At the ML-r2SCAN+rVV10 level, the (112) face of La2CdSiAg2Te3S4 (#82) shows a surface energy of 0.60 J/m2.
According to ML-r²SCAN, the (201) face of Lu2Ni9Sn (#65) has a surface energy of 1.94 J/m2.
At the ML-r²SCAN level, the (11-20) face of Zr2BiP (#194) shows a surface energy of 1.37 J/m2.
According to ML-r2SCAN+rVV10, the (111) face of Sr8Li3Ca2In2Bi17 (#25) has a surface energy of 0.61 J/m2.
At the ML-r²SCAN level, the (110) surface of Co2ZnSi (P4/mmm) shows a surface energy of 1.85 J/m2.
At the ML-r2SCAN+rVV10 level, the (221) face of CsIn3Ag4Hg3Cl10 (#5) shows a surface energy of 0.24 J/m2.
According to ML-r²SCAN, the (110) face of bcc Na has a surface energy of 0.23 J/m2.
According to ML-r²SCAN, the (-112) surface of LiLaScSbO6 (P-1) has a surface energy of 1.26 J/m2.
At the ML-r²SCAN level, the (111) face of La4Pd7Ga6 (#229) shows a surface energy of 1.06 J/m2.
At the ML-r²SCAN level, the (011) face of RbC2N3 (#14) shows a surface energy of 0.16 J/m2.
According to ML-r²SCAN, the (10-12) face of Cs5Na5Hf3Zr2Te15 (#164) has a surface energy of 0.26 J/m2.
At the ML-r²SCAN level, the (001) surface of Ge4MoC2N2 (I4/mmm) shows a surface energy of 0.37 J/m2.